# Approximate values from a learned model (not first-principles results)

ML-r2SCAN meta-GGA run on Ta₄Al₅MoRh₆ [Pm] finished: enthalpy of formation = -0.71 eV atom⁻¹
ML-r2SCAN meta-GGA run on Ta₇RuB₁₆ [P6̄m2] finished: enthalpy of formation = -0.61 eV atom⁻¹
ML-r²SCAN+rVV10 run on LiSeO₃ [P2₁/m] finished: enthalpy of formation = -1.28 eV atom⁻¹
ML-r²SCAN+D4 run on Na3LaBi2S6 [C2/m] finished: enthalpy of formation = -1.31 eV atom⁻¹
ML-r2SCAN meta-GGA run on Al₃RhPt₈ [P2/m] finished: enthalpy of formation = -0.68 eV atom⁻¹
ML-r2SCAN meta-GGA run on La₂TaV₄ReN₁₁ [Imm2] finished: enthalpy of formation = -1.10 eV atom⁻¹
ML-r2SCAN meta-GGA run on Pr₆Si₆S₁₁ [Cm] finished: enthalpy of formation = -1.56 eV atom⁻¹
ML-r2SCAN meta-GGA run on Zr₄MnV₄ZnPd₂ [P1] finished: enthalpy of formation = -0.25 eV atom⁻¹
ML-r²SCAN+U+rVV10 run on VCd₂Fe₄I₆Br₁₃ [P1̄] finished: enthalpy of formation = -0.68 eV atom⁻¹
ML-r2SCAN meta-GGA run on Sc₄Mo₅Al₉ [C2/m] finished: enthalpy of formation = -0.37 eV atom⁻¹
ML-r2SCAN meta-GGA run on PdNiH [P4/nmm] finished: enthalpy of formation = 0.00 eV atom⁻¹
ML-r2SCAN meta-GGA run on YScTe₂S₂ [P6₃/mmc] finished: enthalpy of formation = -1.57 eV atom⁻¹